Estimated by a model fitted to DFT

Formula & Theory & Remark & Work of separation [J/m2] \\
\hline
MgNb₂O₆(100) with a TaN(10-10) (P-62m) overlayer & estimated r2SCAN+rVV10 & this method failed a lab check: work of separation & 2.8 \\
P63/mmc Sr(0001) on Pm-3m YZn(111) & estimated r2SCAN+rVV10 & - & 1.4 \\
Ge(111) with an Ag₃Sn(100) overlayer & estimated r2SCAN+rVV10 & this method failed a lab check: work of separation & 1.6 \\
ZrSiS(001) with a PdCu₃(100) overlayer & estimated r2SCAN+rVV10 & - & 1.6 \\